Estimated by a model fitted to DFT

Calculations on the (Na_Hf–W_Hf) defect complex in monoclinic HfO2 in #14 with estimated HSE06 yield a binding energy (positive if they attract) (Na_Hf(-3) + W_Hf(+2) → Na_Hf–W_Hf(-1)) of 1.79 eV.
Calculations on the (Nb_Mg–Be_i) defect complex in MgO (magnesium oxide) in #225 with ML-predicted HSE06 yield a binding energy (positive if they attract) (Nb_Mg(0) + Be_i(0) + e⁻ → Nb_Mg–Be_i(-1)) of 1.22 eV.